Calculated results with some random noise added

Calculations on H migration by the interstitial mechanism in CdTe [F-43m] (zinc-blende, charge +1) with approximate r2SCAN yield an energy barrier for three-dimensional migration of 0.53 eV. With approximate HSE06, we obtain for Feᵢ migration in β-Ga₂O₃ [C2/m] (q=+2, unpaired electrons: 4) a migration energy along [0 1 0] of 0.49 eV.